Estimates, from a fitted model

For each compound: ML-estimated static dielectric constant ε_s; ML-estimated bulk modulus [GPa]; ML-estimated maximum zone-centre phonon frequency [THz]
SrHf0.32Ti0.68O3 = 119, 160, 24
CoHO3 = 8.3, 37.3, 61
NbTiHoO6 = 25.6, 158, 26
Cu2Ta2O7 = 24.9, 136, 26
Sr2ZrSi1.9C0.1O8 = 11.9, 99, 33
Sr4B6O13 = 7.0, 72, 45
Ce3Li4Ge4B3O19 = 10.7, 115, 33
NbLaCa2S6 = 24.4, 65, 12